Throughout this document, values are a machine-learned model's estimates of what the named functional would produce, not calculations or measurements. Some random noise has been added.

ML-r2SCAN predicts the relaxed interfacial work of separation for the Sn(100)-on-Pd2Si(11-21) (Fe2P structure) interface carrying 7.5e14 atoms/cm² of C (remark: not checked against measurements) to be 1.2 J/m2.
At the ML-r2SCAN level, the best-site segregation energy for interstitial W at the W/Si(001) interface (remark: an idealized interface) is -2.4 eV.
Our ML-r2SCAN+rVV10 estimate of the interfacial work of separation (both surfaces relaxed, impurity retained by the one that binds it more strongly) for the In(101)/rock salt-type TaN(110) stack with 0.91 ML of F between the layers (remark: this method has passed no lab check, and failed one on pairs that react) is 0.4 J/m2.
Modelling a single Ni interstitial at the junction of PdGe and Ge(111) (remark: an idealized interface) with ML-r2SCAN, one finds that the dopant segregation energy is -1.8 eV.
The ML-r2SCAN data give the segregation energy (final minus initial energy as the dopant leaves the semiconductor interior for the best interface site) for one N atom in an interstitial position at an interface site in the TiAl3/Si(111) stack (remark: an idealized interface) as -1.6 eV.
Checked the ML-r2SCAN dopant segregation energy (positive if the dopant prefers the semiconductor interior to every interface site) for an interstitial Cu atom at the ErS/Si(111) interface (remark: an idealized interface) and got about -1.8 eV.
Here the bulk-to-interface transfer energy (dopant energy at the best interface site minus that in the semiconductor) for the Li_i defect sitting between the V3Ge film and the Si(111) surface (remark: an idealized interface) is given by ML-r2SCAN as -0.8 eV.
Note that the ML-r2SCAN segregation energy (negative when the best interface site is more stable than a site inside the semiconductor) for In on the Si sublattice at the junction of amorphous HfO2 and Si(001) (remark: an idealized interface; a learned potential made the glass) is -0.5 eV.
Entry for substitutional Be on the Si site with a vacancy on the N sublattice as its nearest neighbour in Si2N2O (Cmc21): ML-HSE06 pair binding strength (energy by which the neutral pair lies below its separate neutral constituents) = about 3.8 eV.
With ML-r2SCAN+rVV10, the work of separation (relaxed separated slabs minus the joined interface, per unit area, with the impurity on its preferred side) for Mo(110) bonded to ZrC(110) (rock salt structure) with Cl at a coverage of 1/4 ML in between (remark: this method has passed no lab check, and failed one on pairs that react) is about 2.39 J/m2.
